Surrogate-model predictions

With ML-r²SCAN+rVV10, we obtain for I4/mmm In(001) on P63mc CdBr2(0001) (remark: this method failed a lab check: work of separation) a work of separation of 0.25 J/m².

Calculations on LaNi₂(110) grown on VFeSb(110) with ML-r²SCAN+rVV10 (remark: this method failed a lab check: work of separation) yield a work of separation of 3.05 J/m².

Calculations on TmAu(110) grown on AgGaTe₂(101) with ML-r²SCAN+rVV10 (remark: this method failed a lab check: work of separation) yield a work of separation of 1.55 J/m².

Calculations on V₃B₄(001) grown on TmMg(100) with ML-r²SCAN+rVV10 yield a work of separation of 3.21 J/m².

Calculations on Pm-3m CoAl(111) on Pm-3m YB6(111) with ML-r²SCAN+rVV10 yield a work of separation of 3.3 J/m².

With ML-r²SCAN+rVV10, we obtain for CoPt(101) grown on HfSi(110) a work of separation of 3.47 J/m².

With ML-r²SCAN+rVV10, we obtain for W(110) on Ta2Si(112) (CuAl2 structure) (remark: this method has passed no lab check, and failed one on pairs that react) a work of separation of 4.84 J/m².

Calculations on In(101) grown on Cr₂O₃(0001) with ML-r²SCAN+rVV10 (remark: this method failed a lab check: work of separation) yield a work of separation of 1.33 J/m².

With ML-r²SCAN+rVV10, we obtain for Ta₂C(011̄1) grown on Mg(101̄0) a work of separation of 2.59 J/m².

With ML-r²SCAN+rVV10, we obtain for Cu₂ZnSnS₄(100) grown on Ta₃N₅(110) a work of separation of 0.85 J/m².

Calculations on HoRh(110) grown on MgMoO₄(110) with ML-r²SCAN+rVV10 (remark: this method failed a lab check: work of separation) yield a work of separation of 1.31 J/m².

With ML-r²SCAN+rVV10, we obtain for NiSb(101̄0) grown on Ca₂SiO₄(010) (remark: this method failed a lab check: work of separation) a work of separation of 0.7 J/m².